Machine-learning estimates, not calculations

| formula | space group | system | functional | remark | result |
|---|---|---|---|---|---|
| β-Ga2O3 | - | Pd interstitial carrying total charge +2 | surrogate r2SCAN | - | migration enthalpy 0.83 eV |
| diamond cubic Si | - | Ga_Si-Se_Si pair | ML-estimated HSE06 | - | defect-pair binding energy for Ga_Si(-1) + Se_Si(+1) → Ga_Si–Se_Si(0) 0.99 eV |
| bixbyite In2O3 | Ia-3 | Be atom occupying an In site paired with C replacing an In atom | surrogate HSE06 | shallow levels aren't counted | thermodynamic charge transition level (+2/+1) from the valence band 0.88 eV |
| zinc-blende GaP | - | boron at a gallium site next to a gallium vacancy | ML-estimated HSE06 | shallow levels aren't counted | transition level for -2/-3 relative to the VBM 1.2 eV |
| zinc-blende AlAs | - | Ge on Al's site next to interstitial Li | surrogate HSE06 | shallow levels aren't counted | position of the +2/0 level above the VBM 1.83 eV |
| α-quartz GeO2 | P3121 | aluminum on the germanium site paired with interstitial iron | ML-predicted HSE06 | shallow levels aren't counted | charge transition level (0/-1) below the conduction band minimum 0.7 eV |
| orthorhombic Si2N2O | - | Sn substituting for Si paired with interstitial Ni at nearest-neighbour distance | estimated HSE06 | shallow levels aren't counted | 0/-2 level, VBM-referenced 4.87 eV |
| wurtzite GaN | P63mc | Sc_Ga substitutional defect and an extra N atom between lattice sites side by side | surrogate HSE06 | shallow levels aren't counted | +1/0 transition level relative to the CBM (downward) 1.51 eV |
| 4H-SiC | - | single Be atom replacing C as a nearest neighbour of substitutional Ge on the Si site | ML-estimated HSE06 | - | binding energy evaluated at the valence band's top 0.48 eV |
| baddeleyite-type HfO2 | - | Li_i interstitial beside a Nb_Hf substitution | ML-estimated HSE06 | shallow levels aren't counted | 0/-1 level, VBM-referenced 5.6 eV |
| wurtzite AlN | - | O occupying one N site directly beside one Ta atom in place of a host Al atom | ML-HSE06 | - | binding energy with the Fermi level at the valence band's top -1.51 eV |
| BeO | P63mc | S substituting O and migrating via a O vacancy with charge +2, wurtzite | ML-HSE06 | - | migration enthalpy 2.65 eV |